# Predictions of a model fitted to DFT for possibly hypothetical materials

[ML-r2SCAN meta-GGA] HfBeNi2SnS6 (space group P-1): high-frequency dielectric constant = 11.2
[ML-r2SCAN meta-GGA] Ag2VS2(PS4) (space group C2/m): electronic part of the relative permittivity at the r²SCAN level = 7.88
[ML-HSE06 hybrid DFT] AlGaGe2H8N2O8 (space group Pmma): high-frequency dielectric constant = 2.73
[ML-r2SCAN meta-GGA] H3Mg2NO6 (space group P-62m): high-frequency dielectric constant = 2.42
[ML-HSE06 hybrid DFT] MoO6Zn3 (space group R3): high-frequency dielectric constant = 4.98
[ML-r2SCAN meta-GGA] SrC4H4O6·H2O (space group P21): high-frequency dielectric constant = 2.46
[ML-r²SCAN0] GeHf4O12Sn (space group P-1): high-frequency dielectric constant = 3.88
[ML-HSE06 hybrid DFT] O9Ta3Y (space group P21/m): high-frequency dielectric constant = 4.50
[ML-HSE06, on the structure from r²SCAN+U] AcNiO6Re (space group P1): high-frequency dielectric constant = 4.50
[ML-r2SCAN meta-GGA] Ba4Be3H42Mg14 (space group C2): electronic part of the relative permittivity at the r²SCAN level = 3.85
[ML-r2SCAN meta-GGA] N4Si3 (space group P31c): electronic part of the relative permittivity at the r²SCAN level = 4.02
[ML-r2SCAN meta-GGA] AlGaInSe6Tl (space group P21): electronic part of the relative permittivity at the r²SCAN level = 7.01
[ML-HSE06 hybrid DFT] Ga9PdRe7Si7Te4 (space group P1): high-frequency dielectric constant = 17.4
[ML-r2SCAN meta-GGA] Hf7O16Ti (space group P-1): high-frequency dielectric constant = 4.81
[ML-r²SCAN and r²SCAN+rVV10] KMgSbTe3 (space group P21/m): high-frequency dielectric constant = 8.6
[ML-r2SCAN meta-GGA] HgMg3O4 (space group Pmn21): high-frequency dielectric constant = 3.74
[ML-r2SCAN meta-GGA] SrB2O4 (space group Pbcn): high-frequency dielectric constant = 2.63
[ML-r²SCAN and r²SCAN+rVV10] CaO11P2Ta2 (space group Pm-3m): high-frequency dielectric constant = 3.55
[ML-HSE06 hybrid DFT] As6CaO24Ti4 (space group R-3): high-frequency dielectric constant = 3.43
[ML-r²SCAN+rVV10 and HSE06] C17H14FIO2S (space group P-1): high-frequency dielectric constant = 3.04
[ML-r2SCAN meta-GGA] Ba5Mg2O16SrTi4 (space group P3m1): electronic part of the relative permittivity at the r²SCAN level = 4.63
[ML-HSE06 hybrid DFT] Co3MnO6W (space group R-3c): high-frequency dielectric constant = 5.75
[ML-r²SCAN and r²SCAN+rVV10] MgGa2Te3Se (space group P1): high-frequency dielectric constant = 7.28
[ML-r2SCAN meta-GGA] Ra9Hf4Mg3O20 (space group C2/c): high-frequency dielectric constant = 4.07